Compound & Symmetry & System & Theory & Remark & Transition level above valence band (0/-1) [eV] \\
\hline
barium molybdate(VI) & I4$_1$/a & N incorporated on the O sublattice & ML-DD-RSH-CAM & further charges may be stable & 3.88 \\
FePS & P2$_1$/c & S vacancy & ML-DD-RSH-CAM & further charges may be stable & 0.83 \\